Pd4AgAl3 (space group R3) | ML-r²SCAN | electron-phonon resistivity at 300 K 13.4 uOhm cm
Zr4MgN2 (space group Cmcm) | ML-r²SCAN | electron-phonon resistivity at 300 K 42.6 uOhm cm
Hf2ReAl (space group Fm-3m) | ML-PBEsol+SOC | electron-phonon resistivity at 300 K 34.2 uOhm cm
Au2Y (space group I4/mmm) | ML-r²SCAN | electron-phonon resistivity at 300 K 10.2 uOhm cm
Hf4SiC3 (space group P63/mmc) | ML-PBEsol | electron-phonon resistivity at 300 K 20.0 uOhm cm
Hf2Zn4Ni6Rh3F4 (space group I-4m2) | ML-r²SCAN | electron-phonon resistivity at 300 K 37.8 uOhm cm
VY6C7S9 (space group P2/m) | ML-r²SCAN | electron-phonon resistivity at 300 K 90 uOhm cm
Pd3Zr12La6SeS2N9 (space group P3m1) | ML-r²SCAN | electron-phonon resistivity at 300 K 77 uOhm cm
Cr5SeS4 (space group R-3m) | ML-r²SCAN | electron-phonon resistivity at 300 K 89 uOhm cm
TiNiBi (space group F-43m) | ML-r²SCAN | electron-phonon resistivity at 300 K 76 uOhm cm
Zr5GeAs3 (space group P63/mcm) | ML-PBEsol+SOC | electron-phonon resistivity at 300 K 66 uOhm cm
Zn6Y2Sr (space group P6/mmm) | ML-r²SCAN | electron-phonon resistivity at 300 K 37.6 uOhm cm
Au3Zr (space group Pm-3m) | ML-r²SCAN | electron-phonon resistivity at 300 K 25.0 uOhm cm
DyZrSi4 (space group P6/mmm) | ML-r²SCAN | electron-phonon resistivity at 300 K 17.4 uOhm cm
Cr4PdSr3 (space group P-6) | ML-r²SCAN | electron-phonon resistivity at 300 K 69 uOhm cm
Ti4GeN2 (space group Cmcm) | ML-r²SCAN | electron-phonon resistivity at 300 K 46 uOhm cm
Rh2RuCu2ZnMn3 (space group P-3m1) | ML-PBEsol | electron-phonon resistivity at 300 K 40.5 uOhm cm
Hf3Ge4 (space group Immm) | ML-PBEsol+SOC | electron-phonon resistivity at 300 K 36.8 uOhm cm
GaCo4Gd (space group Cmmm) | ML-r²SCAN | electron-phonon resistivity at 300 K 24.8 uOhm cm
In3Zn2Sr5Si10 (space group Amm2) | ML-r²SCAN | electron-phonon resistivity at 300 K 55 uOhm cm
BiLaO2 (space group C2/m) | ML-r²SCAN | electron-phonon resistivity at 300 K 28.1 uOhm cm
PbHf2C MAX phase | ML-r²SCAN | electron-phonon resistivity at 300 K 15.6 uOhm cm
Nb2Ca (space group P-3m1) | ML-r²SCAN | electron-phonon resistivity at 300 K 45.3 uOhm cm
Hf4S3 (space group I4/mmm) | ML-r²SCAN | electron-phonon resistivity at 300 K 40.4 uOhm cm
SiMo2 (space group Fd-3m) | ML-PBEsol+SOC | electron-phonon resistivity at 300 K 24.8 uOhm cm
AuAgYLa (space group R3m) | ML-PBEsol | electron-phonon resistivity at 300 K 52 uOhm cm
Co2Sc6As (space group Immm) | ML-PBEsol+SOC | electron-phonon resistivity at 300 K 190 uOhm cm
HgIn2GeSb2As2 (space group P-4m2) | ML-PBEsol+SOC | electron-phonon resistivity at 300 K 63 uOhm cm
Cd3Pa (space group Cmcm) | ML-r²SCAN | electron-phonon resistivity at 300 K 35.8 uOhm cm
CaIr2SiAs (space group I4mm) | ML-r²SCAN | electron-phonon resistivity at 300 K 26.5 uOhm cm
Ga4InMg5 (space group Im-3) | ML-r²SCAN | electron-phonon resistivity at 300 K 9.8 uOhm cm
Fe3As (space group Pm-3n) | ML-PBEsol | electron-phonon resistivity at 300 K 30.4 uOhm cm